Estimates, from a fitted model

Columns: ML-estimated band gap E_g [eV]; ML-estimated enthalpy of formation ΔH_f [eV atom⁻¹]
Cs₀.₀₂Na₀.₉₈YbS₂ | 2.7 -1.98
BaGa2Te4 | 1.4 -0.92
SrK₂Sb₂O₇ | 3.4 -2.14
Ba₀.₆Sr₀.₄Si₂ | 1.2 -0.46
InPrBa₂S₅ | 2.8 -1.98
Zn₃Mo₁.₉₅S₀.₀₅O₉ | 3.5 -1.90
ZnCa₅O₆ (No. 225) | 5.6 -3.03
Cs₀.₉₆K₀.₀₄ | 3.4 -0.09